Estimated by a model fitted to DFT

With estimated r²SCAN+rVV10, we obtain for Fm-3m Au(100) on C2/m As2Te3(100) (remark: this method failed a lab check: work of separation) a work of separation per unit area of 0.7 J/m2.
With estimated r²SCAN+rVV10, we obtain for P-4m2 AlInAs2(100) [zincblende (110)] on F-43m ZrCoBi(100) a work of separation per unit area of 1.5 J/m2.
With estimated r²SCAN+rVV10, we obtain for a film of palladium(100) (Fm-3m) on TiW(110) (Fd-3m) [bcc (110)] a work of separation per unit area of 5.3 J/m2.
Calculations on I4/mcm Fe2B(101) on I-42d AgAlS2(101) with estimated r²SCAN+rVV10 (remark: this method failed a lab check: work of separation) yield a work of separation per unit area of 1.5 J/m2.
Calculations on a film of AuZn(100) (Pm-3m) on PdGa(100) (P2_13) with estimated r²SCAN+rVV10 yield a work of separation per unit area of 2.4 J/m2.
Calculations on a film of scandium phosphate (110) (I4_1/amd) on lithium oxide (111) (Fm-3m) with estimated r²SCAN+rVV10 yield a work of separation per unit area of 0.5 J/m2.
Calculations on a film of hafnium nitride (100) (Fm-3m) on YPt3(100) (Pm-3m) with estimated r²SCAN+rVV10 yield a work of separation per unit area of 3.8 J/m2.
Calculations on a rhodium(111) coating on tetragonal zirconia-structured zirconia(001) with estimated r²SCAN+rVV10 (remark: this method failed a lab check: a work of adhesion's change between two substrates) yield an interface separation energy of 1.5 J/m2.
With estimated r²SCAN+rVV10, we obtain for a film of lanthanum oxide (0001) (P-3m1) on CaIn2P2(0001) (P6_3/mmc) a work of separation per unit area of 0.9 J/m2.
With estimated r²SCAN+rVV10, we obtain for a film of Ti6O(0001) (P-31c) on HoTl(111) (Pm-3m) a work of separation per unit area of 3 J/m2.
With estimated r²SCAN+rVV10, we obtain for a film of copper vanadium selenide (110) (P-43m) on yttrium scandate (100) (Pnma) a work of separation per unit area of 1.1 J/m2.
With estimated r²SCAN+rVV10, we obtain for a film of germanium telluride (110) (Fm-3m) on tin telluride (100) (Fm-3m) a work of separation per unit area of 0.4 J/m2.